Values estimated by a neural network for materials that may not exist (not first-principles results):

Formula	Functional	Remark	Result
cubic LiCl(100) on orthorhombic BaZnOS(010)	ML-r2SCAN+rVV10 with HSE06 band edges	-	valence band lineup (LiCl measured from BaZnOS) -1.9 eV
rhombohedral YOF(011̄2) on hexagonal ZnO(0001)B, coincidence cell 2	ML-r2SCAN+rVV10 with HSE06 band edges	-	valence band lineup (YOF measured from ZnO) -0.7 eV
rhombohedral TlBiTe₂(011̄2) on hexagonal WS₂(0001)	ML-r2SCAN+rVV10 with HSE06 band edges	-	valence band lineup (TlBiTe₂ measured from WS₂) 0.5 eV
Pnnm RuAs2(010) on P21/c Mg3P2O8(011)	ML-r2SCAN+rVV10 with HSE06 band edges	-	valence band lineup (RuAs₂ measured from Mg₃P₂O₈) 3.0 eV
hexagonal WS₂(0001) on M'-type GdTaO₄(001)	ML-r2SCAN+rVV10 with HSE06 band edges	4f levels left out	valence band lineup (WS₂ measured from GdTaO₄) 3.0 eV
defect chalcopyrite ZnIn₂Se₄(100) on cubic BaSnO₃(100), coincidence cell 4	ML-r2SCAN+rVV10 with HSE06 band edges	-	valence band lineup (ZnIn₂Se₄ measured from BaSnO₃) -0.3 eV
tetragonal KGa₃(112) on cubic CaS(100), coincidence cell 2	ML-r2SCAN+rVV10 with HSE06 band edges	-	valence band lineup (KGa₃ measured from CaS) 2.4 eV
P-43n Ag3PO4(110) on P63mc ZnO(0001)A	ML-r2SCAN+rVV10 with HSE06 band edges	-	valence band lineup (Ag₃PO₄ measured from ZnO) 0.4 eV